A fitted model's guesses for materials that may not exist (not calculations)

| compound | space group | method | c-axis hole effective mass [mₑ] |
|---|---|---|---|
| Ca2Ge | Pnma | ML-DFT (r2SCAN) | 0.96 |